Approximate values: calculated results with some random noise added.

This section concerns Te in place of As at the interface of In0.25Ga0.75As on GaAs(001) (1.56×10¹⁴ per cm²), whose bulk-to-interface segregation energy ΔE_seg (GaAs bulk reference) in approximate DFT (r2SCAN) is about -0.07 eV.
The association energy for neutral pair from neutral constituents (positive = bound) that approximate hybrid DFT (HSE06) assigns to a F-for-O substitution paired with a Sn-for-Zn substitution in wurtzite zinc monoxide is 0.9 eV.
For the trap depth Ec − Et (-1/-2) of a Se-for-S substitution paired with the Mo vacancy in molybdenite (moly disulfide) (P6₃/mmc, hexagonal), approximate hybrid DFT (HSE06) yields about 0.24 eV.
Entry for Ru in the Pt matrix (T = 750 K): approximate DFT (r2SCAN) E_seg,min = about -0.2 eV.
For Zn0.25Mg0.75Se0.75Te0.25/CdS0.625Se0.3125Te0.0625 on GaSb(001), the conduction band offset (second layer relative to the first layer) expected from approximate HSE06 + SOC is about -0.95 eV.
Going by approximate hybrid DFT (HSE06), the trap level Et − Ev (-3/-4) for a Sr-for-La substitution paired with the La vacancy in rhombohedral lanthanum aluminium oxide should be 1.1 eV.
Approximate r²SCAN+rVV10 with HSE06 band edges predicts the valence band offset (film relative to the substrate) for MgS (100) on a BaAu₂P₄ (111) substrate to be -1.43 eV.
The approximate DFT (r2SCAN) functional places the monovacancy formation energy for vacancy-mediated vanadium diffusion on the Rh sublattice in Rh (elemental rhodium) (Fm-3m, cubic, fcc) at about 1.77 eV.
In this work, the conduction band offset (film relative to the substrate) for cubic La₂O₃ (110) on a P (010) substrate at the approximate r²SCAN+rVV10 with HSE06 band edges level is about 2.72 eV.
The predicted association energy for Fermi energy at mid-gap (positive = bound) for a P-for-C substitution paired with a Ti-for-Si substitution in 4H-carborundum (P6₃mc, hexagonal), using approximate hybrid DFT (HSE06), is 0.14 eV.
For a system consisting of a Hf-for-Si substitution paired with the N vacancy in β-trisilicon tetranitride, the approximate hybrid DFT (HSE06) association energy for Hf_Si⁻¹ + V_N⁻² -> (Hf_Si-V_N)⁻³ (positive = bound) is 1.50 eV.
Approximate hybrid DFT (HSE06) predicts the association energy for neutral pair from neutral constituents (positive = bound) for a vacancy of O next to a vacancy of O in anatase TiO2 (I41/amd) to be about 0.64 eV.
In approximate r²SCAN+rVV10 with HSE06 band edges, the conduction band offset (top layer relative to the bottom layer) associated with a vertical WSe₂/Mo₀.₂₅W₀.₇₅Se₂ heterostructure of monolayers is about -0.27 eV.
Question: For Mgᵢ diffusion in AlN (aluminium nitride) (P6₃mc, hexagonal, wurtzite, doubly positive), what is the barrier to migration along the (0 0 1) plane in approximate hybrid DFT (HSE06)? Answer: about 1.43 eV.
[approximate r²SCAN with HSE06 band edges] The φBp for HfGe on AlGaSb2(001) (remark: this method failed its lab check) is about 1.12 eV.
Method: approximate DFT (r2SCAN); property: bulk-to-interface segregation energy ΔE_seg (GaN bulk reference); structure: P_N at the Al₀.₂₅Ga₀.₇₅N/GaN(0001) interface (2.85×10¹⁴ atoms/cm²); value: 0.04 eV.
Method: approximate DFT (r2SCAN); property: lowest total energy found for defects 5.45 Å apart minus that of the nearest pair in the -2 charge state; structure: the Zn–vacancy pair in diamond cubic elemental silicon (Fd-3m, cubic); value: about 1.43 eV.
